Output of a DFT surrogate for possibly hypothetical materials (not calculations)

compound & functional & remark & result \\
\hline
junction between InAs1−xSbx (x = 0.1875) and InP, pseudomorphic on GaAs0.0625Sb0.9375(001) & ML-HSE06 + spin-orbit coupling & this method failed a lab check & valence band offset (InAs0.8125Sb0.1875 relative to InP) 0.49 eV \\
In0.3125Ga0.6875As0.1875Sb0.8125/Al0.9375Ga0.0625Sb on GaSb(001) & ML-HSE06 + spin-orbit coupling & this method failed a lab check & valence band offset (In0.3125Ga0.6875As0.1875Sb0.8125 relative to Al0.9375Ga0.0625Sb) 0.38 eV \\
junction between ZnS1−xTex (x = 0.6875) and InxGa1−xP (x = 0.625), pseudomorphic on AlP(001) & ML-HSE06 + spin-orbit coupling & this method failed a lab check & valence band offset (ZnS0.3125Te0.6875 relative to In0.625Ga0.375P) 0.44 eV \\
junction between In0.0625Ga0.9375As0.8125P0.1875 and InxGa1−xP (x = 0.3125), pseudomorphic on GaAs(001) & ML-HSE06 + spin-orbit coupling & this method failed a lab check & valence band offset (In0.0625Ga0.9375As0.8125P0.1875 relative to In0.3125Ga0.6875P) 0.34 eV \\
junction between AlxGa1−xAs (x = 0.375) and HgxCd1−xS (x = 0.3125), pseudomorphic on In0.45Ga0.55As(110) & ML-HSE06 + spin-orbit coupling & this method failed a lab check & valence band offset (Al0.375Ga0.625As relative to Hg0.3125Cd0.6875S) 0.98 eV \\
In0.625Al0.375P/Al0.625Ga0.375As0.75Sb0.25 on Al0.75Ga0.25As(001) & ML-HSE06 + spin-orbit coupling & this method failed a lab check & valence band offset (In0.625Al0.375P relative to Al0.625Ga0.375As0.75Sb0.25) -0.74 eV \\
junction between InxGa1−xAs (x = 0.75) and InAs1−xPx (x = 0.5625), pseudomorphic on Al0.75Ga0.25As(110) & ML-HSE06 + spin-orbit coupling & this method failed a lab check & valence band offset (In0.75Ga0.25As relative to InAs0.4375P0.5625) 0.23 eV \\
In0.9375Ga0.0625As0.4375P0.5625/In0.125Al0.875As0.4375Sb0.5625 on In0.625Al0.375As(001) & ML-HSE06 + spin-orbit coupling & this method failed a lab check & valence band offset (In0.9375Ga0.0625As0.4375P0.5625 relative to In0.125Al0.875As0.4375Sb0.5625) -0.31 eV \\
junction between In0.0625Ga0.9375As0.6875Sb0.3125 and HgxCd1−xS (x = 0.0625), pseudomorphic on InP(001) & ML-HSE06 + spin-orbit coupling & this method failed a lab check & valence band offset (In0.0625Ga0.9375As0.6875Sb0.3125 relative to Hg0.0625Cd0.9375S) 1.62 eV \\
junction between In0.9375Al0.0625As0.875Sb0.125 and MgSe1−xTex (x = 0.3125), pseudomorphic on InAs0.625P0.375(001) & ML-HSE06 + spin-orbit coupling & this method failed a lab check & valence band offset (In0.9375Al0.0625As0.875Sb0.125 relative to MgSe0.6875Te0.3125) 1.26 eV \\
junction between GaAs and Si1−xGex (x = 0.3125), pseudomorphic on Si0.75Ge0.25(001) & ML-HSE06 + spin-orbit coupling & this method failed a lab check & valence band offset (GaAs relative to Si0.6875Ge0.3125) 0.19 eV \\
Al0.0625Ga0.9375As0.4375Sb0.5625/In0.625Al0.375P on Si(001) & ML-HSE06 + spin-orbit coupling & this method failed a lab check & valence band offset (Al0.0625Ga0.9375As0.4375Sb0.5625 relative to In0.625Al0.375P) 1.31 eV \\